Machine-learning estimates, not calculations

{"compound": "elemental silicon", "system": "silver–zinc complex (AgSi–ZnSi)", "method": "surrogate HSE06 hybrid DFT", "Eb for (Ag_Si–Zn_Si)⁺ formed from Ag_Si⁺ + Zn_Si⁰ (positive means attraction) [eV]": 1.73}
{"compound": "alpha-aluminum(III) oxide", "space_group": "R3̄c", "system": "boron–molybdenum complex (BAl–MoAl)", "method": "ML-estimated HSE06 hybrid DFT", "Eb for (B_Al–Mo_Al)⁺ formed from B_Al⁰ + Mo_Al⁺ (positive means attraction) [eV]": 0.51}
{"compound": "3C-carborundum", "space_group": "F4̄3m", "system": "aluminum–nitrogen complex (AlSi–NSi)", "method": "surrogate HSE06 hybrid DFT", "Eb for (Al_Si–N_Si)⁰ formed from Al_Si⁻ + N_Si⁺ (positive means attraction) [eV]": 0.66}
{"compound": "InGaZnO4", "space_group": "P2/m", "system": "Y on Zn's site next to a vacancy of O, an ordered alloy", "method": "ML-estimated HSE06 hybrid DFT", "Eb for (Y_Zn–V_O)³⁺ formed from Y_Zn⁺ + V_O²⁺ (positive means attraction) [eV]": -0.7}
{"compound": "m-zirconium(IV) oxide", "system": "tantalum–chromium complex (Ta_Zr–Crᵢ)", "method": "ML-estimated HSE06 hybrid DFT", "Eb for neutral pair from neutral constituents (positive means attraction) [eV]": 0.5}
{"compound": "monoclinic HfO2", "space_group": "P21/c", "system": "vacancy of Hf next to interstitial N", "method": "estimated HSE06 hybrid DFT", "Eb for neutral pair from neutral constituents (positive means attraction) [eV]": 4.99}
{"compound": "gallium mononitride", "system": "sodium–zinc complex (NaGa–ZnGa)", "method": "surrogate HSE06 hybrid DFT", "Eb for (Na_Ga–Zn_Ga)²⁻ formed from Na_Ga⁻ + Zn_Ga⁻ (positive means attraction) [eV]": -0.09}
{"compound": "aluminium nitride", "system": "chlorine–chlorine complex (ClN–ClN)", "method": "ML-estimated HSE06 hybrid DFT", "Eb for (Cl_N–Cl_N)⁺ formed from Cl_N⁰ + Cl_N⁺ (positive means attraction) [eV]": 0.51}
{"compound": "α-quartz silicon(IV) oxide", "space_group": "P3₂21", "system": "carbon–lithium complex (C_Si–Liᵢ)", "method": "estimated HSE06 hybrid DFT", "Eb for (C_Si–Liᵢ)⁻ formed from C_Si⁰ + Liᵢ⁻ (positive means attraction) [eV]": 2.17}
{"compound": "diamond-cubic Ge", "space_group": "Fd-3m", "system": "interstitial F next to interstitial Fe", "method": "ML-predicted HSE06 hybrid DFT", "Eb for neutral pair from neutral constituents (positive means attraction) [eV]": 1.06}
{"compound": "gallium monophosphide", "system": "copper–chlorine complex (Cu_Ga–Clᵢ)", "method": "estimated HSE06 hybrid DFT", "Eb for neutral pair from neutral constituents (positive means attraction) [eV]": 1.86}
{"compound": "magnesium monoxide", "system": "indium–indium complex (InMg–InMg)", "method": "estimated HSE06 hybrid DFT", "Eb for (In_Mg–In_Mg)⁻ formed from In_Mg⁰ + In_Mg⁰ + e⁻ (positive means attraction) [eV]": 0.29}
{"compound": "monoclinic ordered Hf₀.₅Zr₀.₅O₂", "space_group": "Pc", "system": "lanthanum–manganese complex (LaZr–MnZr), ordered mixed crystal", "method": "ML-predicted HSE06 hybrid DFT", "Eb for (La_Zr–Mn_Zr)⁴⁻ formed from La_Zr⁻ + Mn_Zr³⁻ (positive means attraction) [eV]": -0.2}
{"compound": "anatase titanium(IV) oxide", "space_group": "I4₁/amd", "system": "tin–tungsten complex (SnTi–WTi)", "method": "ML-HSE06 hybrid DFT", "Eb for (Sn_Ti–W_Ti)⁰ formed from Sn_Ti⁰ + W_Ti⁰ (positive means attraction) [eV]": -0.04}